Surrogate-model predictions

Within surrogate HSE, the carbon-lanthanum pair (C_Zr–La_Zr) in monoclinic ZrO2 (remark: shallow levels aren't counted) is found to have a transition level above valence band (+2/+1) of 0.51 eV. Cl on O's site next to O on Al's site in alpha-Al2O3 (R-3c) was studied in surrogate HSE (remark: shallow levels aren't counted), where its transition level above valence band (+4/+3) equals 0.18 eV. The hydrogen-nitrogen pair (H_i–N_i) in orthorhombic hafnium oxide (HfO2) (No. 29) was studied in estimated HSE, where its binding energy (positive if they attract) (between neutral defects) equals 3.6 eV. Within estimated HSE, the antimony-fluorine pair (Sb_Si–F_i) in 4H-SiC (remark: shallow levels aren't counted) is found to have a transition level above valence band (+2/0) of 0.41 eV. The nitrogen-vacancy pair (N_P–Vac_In) in indium phosphide (InP) was studied in surrogate HSE, where its binding energy (positive if they attract) (N_P(0) + v_In(-1) → N_P–v_In(-1)) equals 0.39 eV. The fluorine-tellurium pair (F_S–Te_S) in 2H-MoS2 (No. 194) was studied in ML-estimated HSE, where its binding energy (positive if they attract) (Fermi level at the conduction band's bottom) equals 0.44 eV. Within ML-estimated HSE, the gallium-sulfur pair (Ga_Hf–S_O) in monoclinic hafnium zirconium oxide (HfZrO4) (No. 7) (ordered alloy) (remark: shallow levels aren't counted) is found to have a transition level above valence band (+3/+1) of 2.04 eV. Within ML-HSE, the iron-tungsten pair (Fe_Ga–W_Ga) in gallium nitride (GaN) (remark: shallow levels aren't counted) is found to have a transition level above valence band (+1/0) of 2.4 eV. The arsenic-phosphorus pair (As_O–P_Si) in zircon-type HfSiO4 was studied in surrogate HSE, where its binding energy (positive if they attract) (between neutral defects) equals 4.92 eV. The lanthanum-scandium pair (La_W–Sc_W) in tungstenite (WS2) (No. 194) was studied in ML-HSE, where its binding energy (positive if they attract) (Fermi level at mid-gap) equals 0.16 eV. A gold-vacancy complex (Au_C–Vac_C) in cubic diamond (C) was studied in estimated HSE (remark: shallow levels aren't counted), where its transition level above valence band (-1/-2) equals 3.67 eV. Be on In's site next to W on In's site in CuAu-I ordered InGaAs2 (P-4m2) (an ordered alloy) was studied in ML-predicted HSE, where its binding energy (positive if they attract) (Fermi level at the conduction band's bottom) equals 0.24 eV. A gallium self-interstitial neighboring a vanadium interstitial defect in β-Ga2O3 (No. 12) was studied in ML-estimated HSE (remark: shallow levels aren't counted), where its transition level above valence band (+5/+4) equals 2.45 eV. Interstitial Cr next to interstitial Mn in diamond cubic Si (Fd-3m) was studied in ML-estimated HSE, where its binding energy (positive if they attract) (Fermi level at mid-gap) equals 0.55 eV. Within estimated HSE, the copper-sodium pair (Cu_Ga–Na_i) in gallium arsenide (GaAs) is found to have a binding energy (positive if they attract) (Cu_Ga(-2) + Na_i(+1) → Cu_Ga–Na_i(-1)) of 0.85 eV. Within ML-estimated HSE, the fluorine-nitrogen pair (F_Sb–N_Sb) in gallium antimonide (GaSb) (remark: shallow levels aren't counted) is found to have a transition level above valence band (+1/0) of 0.27 eV.